Estimates, from a fitted model

For each compound: ML-estimated θ_D [K]; ML-estimated tensile modulus [GPa]; ML-estimated melting point [kelvins]; ML-estimated enthalpy of formation from the elements [eV atom⁻¹]; ML-estimated atomic volume [Å³/atom]
Ga3AgP2Se2 289 80 1300 -0.52 22.1
MnAl2 intermetallic 527 180 1400 -0.22 14.20
Ca0.19Na0.81Fe2As2 (calcium sodium iron arsenide) 251 68 1300 -0.38 17.66
SrCo1.85Ni0.15As2 263 90 1400 -0.62 18.28
SmNi2Pb intermetallic 212 80 1400 -0.41 18.42
TaFe2Si (tantalum iron silicide) 450 310 2000 -0.41 12.36
Eu5SnGe5 222 74 1400 -0.79 26.6
In1.6Cu0.4Se2.9 (indium copper selenide) 196 45 1200 -0.59 26.8
SrEu intermetallic 127 17 1100 -0.07 51.1
Yb4Cu2H5 (ytterbium copper hydride) 272 80 1000 -0.48 13.90
Ca8Al12.4Se33.6 (calcium aluminum selenide) (Pm-3n) 240 47 1200 -1.33 25.3
K3InSi2Se3S4 194 29 980 -1.12 27.2
Si5As2Pt3 327 180 1300 -0.47 16.37
TaRhC (tantalum rhodium carbide) 433 340 2300 -0.51 12.02
Nb3Tl0.86P0.14 (Pm-3n) 243 150 1800 -0.09 18.22
CeAlSi0.83Ge0.17 396 140 1700 -0.69 22.0
NbAsSe 344 180 1600 -0.73 18.46
FeCl2S4 200 23 540 -0.46 23.9
PMg (P63/mmc) 461 90 1500 -0.68 19.60
Ga3Hf3Mn2 intermetallic 305 180 1600 -0.47 16.77
ScGeTe3 188 43 1100 -0.75 29.9
Nb0.8Co0.99Ni0.01Sb (niobium cobalt nickel antimonide) 376 190 1600 -0.36 17.82
NdAgSn intermetallic 256 100 1600 -0.64 24.7
Sr4Al2BiIr2O14 413 170 1600 -2.37 12.26
Re0.93Ru0.07 intermetallic (Fm-3m) 412 460 3200 -0.06 14.60
LiTiGe (lithium titanium germanide) 417 130 1500 -0.55 15.71
Cu2ErSb (copper erbium antimonide) 269 110 1500 -0.54 18.26
NdTeGe3 (I4mm) 244 90 1200 -0.66 23.3
Ba0.37Sr0.63Pb3 131 47 970 -0.44 31.8
Dy2.45CoMg2.55 intermetallic 238 63 970 -0.17 24.1
Mn2SnSe6 (manganese tin selenide) 213 55 1100 -0.53 23.3
Lu3Cu10Sn6Ni6 intermetallic 276 130 1300 -0.33 15.22